Estimates from a network trained on simulations (not calculations):

1. Na2O6TeTi [P2_1/c, no. 14]: ML-DFT-r2SCAN optical permittivity ε_opt 4.58